# Predictions of a model fitted to DFT for possibly hypothetical materials

With ML-HSE06, we obtain for Sr2Ca2EuNp2SbO14 (space group No. 69) a predicted electronic band gap of 2.5 eV.
With ML-HSE06, we obtain for silver nickel neptunium oxide (Ag2NiNpO6) (space group No. 12) a predicted electronic band gap of 1.1 eV.